A fitted model's guesses (not first-principles results):

- Co5Zn2GaB2 (space group P4/mbm): ML-DFT (r2SCAN) reflectance at 550 nm 49 %
- hexagonal hafnium aluminum carbide Hf3AlC2 (space group P6_3/mmc, hexagonal): ML-DFT (r2SCAN) vib. free energy (1000 K) -275 meV/atom
- Li2Mn2CrFe8O15 (space group P4/nmm): ML-r²SCAN+U modulus of hydrostatic compression 166 GPa
- rhombohedral LiNb(BO3)2 (space group R-3, rhombohedral), neutral vacant oxygen site (Va_{O}): ML-DFT (r2SCAN) change in net magnetic moment per vacancy 0.01 μB
- CsCl-type CeAl: ML-DFT (r2SCAN) ratio of absorption cross-section to particle volume for a small sphere suspended in water at wavelengths of 700 to 1350 nm 3.6 μm²/μm³
- cubic KZnF3(100) on a columbite CaNb2O6(100) substrate: ML-r²SCAN+rVV10 interfacial dipole 3.0 eV
- orthorhombic PCl5 (phosphorus(V) chloride) (space group Pbcm, orthorhombic): ML-r²SCAN+rVV10 bulk-to-shear modulus ratio 2.4
- monoclinic intermetallic Rh4Au2In5 (space group P2/m, monoclinic): ML-DFT (r2SCAN) absorptive part of the interband relative permittivity at 2 eV 14
- orthorhombic intermetallic CuScVGa4 (space group Imma, orthorhombic): ML-DFT (r2SCAN) vib. free energy (1000 K) -380 meV/atom
- cubic InSb(110)/hexagonal Na3P(0001) stack: ML-r²SCAN+rVV10 with HSE06 band edges CBO (InSb − Na3P) -0.6 eV
- trigonal Sc2SeO6 (space group P321, trigonal), evaluated at temperature T = 300 K: ML-DFT (r2SCAN) lattice component of thermal conductivity (κl) 6 W/(m·K)
- LiSrSbO6 (space group P42nm): ML-r²SCAN+U estimated min. direct gap 2.5 eV
- orthorhombic NiSi(111) on a Mn5Si3-type Y5Si3(10-10) substrate: ML-r²SCAN+rVV10 V_CPD 1.7 eV
- monoclinic Mg2NiTeO6 (space group P2_1/c, monoclinic), evaluated at temperature T = 300 K: ML-r²SCAN+U lattice thermal conductivity at a grain size of 100 nm 3.8 W/(m·K)
- rhombohedral zinc aluminum sulfide Zn3Al2S6 (space group R3, rhombohedral): ML-DFT (r2SCAN) constant-volume specific heat (Cv, 298 K) 0.54 kJ/(kg K)
- monoclinic CsAt4 (space group P2_1/c, monoclinic): ML-hybrid DFT (HSE06) estimated min. direct gap 1.8 eV